Estimates, from a fitted model

For each compound: ML-estimated formation energy [eV/atom]; ML-estimated characteristic Debye temperature [K]; ML-estimated average atomic volume [Å³]
sodium aluminum sulfide (Na5AlS4) -1.4 316 22
Ca6ZrO8 -3.4 584 14.1
SrMg(CO3)2 -2.4 492 11.3
intermetallic TiSn -0.43 321 20
rubidium gadolinium fluoride (RbGdF4) -4.0 280 16.7
Nd7S6Br9 -2.4 209 28
orthorhombic Na3WO3B (#31) -1.8 354 14.0
lanthanum gadolinium phosphide (LaGd3P4) -1.7 323 24
boron monoselenide -0.39 341 16.4
B2Rh -0.26 593 8.9
intermetallic CeSm -0.05 146 33
P0.8Ti0.2O2 -2.4 414 13.3
lead oxide (PbO4) -0.45 248 14.1
Ca5TiGe2CO13 -2.9 463 12.9
Sr3AlS4Cl -2.2 289 25
KCe5Cl10F2 -2.9 212 26
rhodium selenide (Rh16Se7) -0.19 301 15.5
NdCd2C8N13 0.04 285 15.2
Sc2Zr2O7 -3.8 643 12.0
SrY2Te4 -1.7 196 34
orthorhombic SiHg2 (#63) 0.11 139 22
chromium gallium oxide (Cr1.88Ga0.12O3) -2.3 693 9.7
PbBr2(H2O)2 -1.0 183 16.0
Au2SeF8 -1.3 145 15.6
Zr9FeSi3N5 -1.4 490 14.6
intermetallic Ho3Zr5 -0.07 228 26
intermetallic VCo3Sn3Pd3 -0.27 241 15.3
beryllium silver fluoride (BeAg2F4) -2.1 201 13.1
intermetallic InGa3 -0.04 193 21
LaDy3As3P -1.6 300 25
LaNi2Ir (Pm-3m) -0.40 230 16.7
intermetallic PrCo2In -0.28 247 19.3